ML estimates for real and hypothetical materials (not first-principles results):

Mg2ZnAsN(012) slab (P21/m) by ML-r2SCAN meta-GGA => ionization energy 4.3 eV
Ba6Zr2ScAgS13 (R3m) by ML-r2SCAN+rVV10 and PBEsol+U => electronic permittivity 9
AlF3(10-14)/hexagonal MoTe2(0001) stack by ML-r2SCAN+rVV10 (remark: this method failed a lab check) => work of separation 0.2 J/m²
film of SrGd2O4(001) on CaSb2O6(10-12) by ML-r2SCAN+rVV10 with HSE06 band edges (remark: 4f levels left out) => valence offset (film less substrate) 1.6 eV